Machine-learning estimates, not calculations

{"formula": "o-HfO2", "sg": "Pca2_1", "case": "phosphorus–vacancy defect pair (P_O–V_Hf)", "xc": "ML-HSE06", "binding energy E_b for P_O^{5+} + V_Hf^{0} -> (P_O-V_Hf)^{5+} (energy released on pairing) [eV]": 7.23}